ML estimates for known or invented materials (not calculations).

Compound & Space group & Case & Functional & Remark & Result \\
\hline
RhSb/H-terminated diamond (001) contact & - & - & ML-r2SCAN with HSE06 band edges & this method failed a lab check & E$_c$ − E$_F$ at the interface 4.91 eV \\
distrontium cuprate (Sr$_2$CuO$_3$) & I4/mmm & O monovacancy & ML-DFT-HSE06 & further charges may be stable & (0/+1) donor level above the valence band 1.40 eV \\
Au9 Bi2 In1 & P-1 & - & ML-r2SCAN, quasi-harmonic to first order & - & mean linear thermal expansion coefficient at 300 K from r2SCAN 19.8 10⁻⁶/K \\
strontium (Sr) & Im-3m & dilute Au solute & ML-DFT-r2SCAN & - & enthalpy of solution from the pure element -0.74 eV \\
largely disordered Zr$_3$Ni in contact with amorphous ZrO$_2$, interfacial oxygen 2 nm⁻² & - & - & ML-DFT-r2SCAN & a learned potential made the glass & work of separation with slabs frozen at the interface geometry 4.26 J/m^2 \\
W (100)/monolayer ZrS$_3$ contact & - & - & ML-r2SCAN+rVV10 & - & unrelaxed interfacial cleavage energy 5.89 J/m^2 \\
amorphous SiO2/HfO2 with an oxide layer of 50% Ge and 50% Ca & - & - & ML-DFT-r2SCAN & a learned potential made the glass; this method failed a lab check; the HfO2 is largely crystalline & ΔV$_{th}$ -0.468 V \\
amorphous SiO$_2$/HfO$_2$ stack with a layer of indium oxide & - & - & ML-DFT-r2SCAN & a learned potential made the glass; this method failed a lab check; the HfO2 is largely crystalline & ΔV$_{th}$ -0.168 V \\
C$_{22}$H$_{28}$CuN$_2$O$_{10}$ & P-1 & Cu and H on each other's sites, charge: 0 & ML-DFT-r2SCAN & - & energy required to interchange two atoms on nearby lattice sites 1.42 eV \\
In8Sb7P & F-43m & Sb and In on each other's sites, charge: 0 & ML-r2SCAN+rVV10 & - & energy required to interchange two atoms on nearby lattice sites 1.71 eV \\
As1 Ba1 H1 O4 & P2/c & - & ML-DFT-r2SCAN & - & estimated bandgap 4.79 eV \\
Cs$_6$P$_4$O$_{10}$·4H$_2$O & P-1 & - & ML-DFT-HSE06 & - & optical dielectric constant 2.41 \\
Os (0001)/monolayer Bi$_2$Se$_3$ contact & - & - & ML-r2SCAN+rVV10 with HSE06 band edges & this method failed a lab check & E$_c$ − E$_F$ at the interface -0.65 eV \\
non-crystalline 62TeO$_2$–31ZrO$_2$–7GeO$_2$ (mol%) & - & - & ML-r2SCAN+rVV10 & a learned potential made the glass & density 5.24 g/cm^3 \\
Au1 K5 P2 & P6$_3$/mmc & - & ML-r2SCAN+rVV10 & - & effective mass of holes 3.3 m_0 \\
LaCuZrN2 & Pm & (10-3) surface & ML-DFT-r2SCAN & - & workfunction 2.62 eV \\
PrAgSb2 & P23 & - & ML-DFT-r2SCAN & - & electron-phonon resistivity at 300 K 38.2 μΩ cm \\
NbTePo & Pnma & (100) surface & ML-r2SCAN+rVV10 & - & workfunction 4.67 eV \\
Na1 O8 S2 Sc1 & C2/m & - & ML-DFT-HSE06 & - & optical dielectric constant 2.48 \\
Fm-3m Co2FeSi(111) on Cmc21 Ge2ON2(110) & - & - & ML-r2SCAN+rVV10 with HSE06 band edges & this method failed a lab check & E$_c$ − E$_F$ at the interface 1.54 eV \\
Ge3 Zn1 & Immm & neutral Zn monovacancy, Zn-rich & ML-DFT-r2SCAN & - & ΔE$_f$ 0.73 eV \\
non-crystalline Si$_{0.42}$Ta$_{0.4}$La$_{0.18}$O$_{1.535}$N$_{0.384}$ & - & - & ML-r2SCAN+rVV10 & a learned potential made the glass & formation energy -2.75 eV atom⁻¹ \\
Ge2 S6 Si1 & Ccce & - & ML-r2SCAN+rVV10 & without LO-TO splitting & highest Γ-point phonon frequency 561 cm^-1 \\
Ba26 Bi14 Pd1 Pt9 & P-3m1 & - & ML-DFT-r2SCAN & - & bulk elastic modulus 32.7 GPa \\